Ag2GeI2Br2 (Immm) by ML-r2SCAN+rVV10 and HSE06 -> static dielectric constant 26.2
TlKSe3 (Cmc21) by ML-HSE06+D3 -> static dielectric constant 13.6
WMoIn4N8 (R32) by ML-r2SCAN -> static dielectric constant 20.6
Y2InAlS5 (Cmc21) by ML-r2SCAN -> static dielectric constant 26.1
CaAl2As2O7 (R-3c) by ML-r2SCAN -> static dielectric constant 6.9
CdBaF4 (C2/c) by ML-r2SCAN and r2SCAN+rVV10 -> static dielectric constant 9.4
Sn2Na12GeSe12 (R3m) by ML-r2SCAN+rVV10 -> static dielectric constant 8.8
SnRhV (F-43m) by ML-r2SCAN and r2SCAN+rVV10 -> static dielectric constant 41.9